ML estimates for materials that may not exist (not first-principles results)

Q: What does ML-r²SCAN give for BaCoPdSn$_2$ [P4/nmm]?
A: The density of electronic states at ε$_F$ is 0.573 per eV per atom.

Task: estimate the ML-r²SCAN result for Pd5LaS [P4/mmm].
Answer: density of electronic states at ε$_F$ 0.496 per eV per atom

Task: estimate the ML-r²SCAN result for TaW$_2$C$_3$ [P6$_3$/mmc].
Answer: density of electronic states at ε$_F$ 0.321 per eV per atom

Q: What does ML-r²SCAN give for Pd4Cu3Ge [I4/mmm]?
A: The density of electronic states at ε$_F$ is 0.327 per eV per atom.

Task: estimate the ML-r²SCAN result for Ti$_4$RhNb$_5$ [C2/m].
Answer: density of electronic states at ε$_F$ 1.22 per eV per atom

Task: estimate the ML-r²SCAN result for Ba$_3$Au$_2$Sc$_3$ [Cmcm].
Answer: density of electronic states at ε$_F$ 0.90 per eV per atom

Q: What does ML-r²SCAN give for Mg$_3$Pd$_4$Si$_4$ [Immm]?
A: The density of electronic states at ε$_F$ is 0.309 per eV per atom.

Q: What does ML-r²SCAN give for Y$_6$Ru$_5$Au [Cmmm]?
A: The density of electronic states at ε$_F$ is 0.470 per eV per atom.

Q: What does ML-r²SCAN give for Ca$_2$CuRh$_2$ [Immm]?
A: The density of electronic states at ε$_F$ is 0.426 per eV per atom.

Task: estimate the ML-r²SCAN result for Ca$_4$MnZnN$_2$ [Amm2].
Answer: density of electronic states at ε$_F$ 0.254 per eV per atom

Task: estimate the ML-r²SCAN result for Ba3Pd2Ge4 [C2/m].
Answer: density of electronic states at ε$_F$ 0.462 per eV per atom

Task: estimate the ML-r²SCAN result for Yb3Ni7B2 [R-3m].
Answer: density of electronic states at ε$_F$ 1.00 per eV per atom